# Values estimated by a neural network for materials that may not exist (not simulated directly)

Formula & Symmetry & Method & Debye temperature TD [K] \\
\hline
Nb1 Si1 Zr1 & I4/mmm & ML-r²SCAN & 401 \\
Ca1 Cr1 O8 P2 Zn1 & P1̄ & ML-r²SCAN & 512 \\
Ti3GaGe4 & P63/mcm & ML-r²SCAN & 459 \\
LaPd2Sn & R-3m & ML-r²SCAN & 214 \\
Mg2 Mo2 Zr1 & Immm & ML-r²SCAN & 378 \\
Al1 Ir1 Sc1 & Cmcm & ML-r²SCAN & 356 \\
Nb1 Ni1 Rh1 Zn1 & P4mm & ML-r²SCAN & 351 \\
Hf4ZnZrN2 & P-6m2 & ML-r²SCAN & 376 \\
Al1 Fe1 O6 Os1 & P3̄1c & ML-r2SCAN+U & 587 \\
Hf1 Mg3 Y4 & P4/mmm & ML-r²SCAN & 269 \\
Ag1 O8 V3 & P2₁/m & ML-r²SCAN & 356 \\
Mn1 Pd2 Sc3 Si1 Sn4 & P4̄m2 & ML-r²SCAN & 298 \\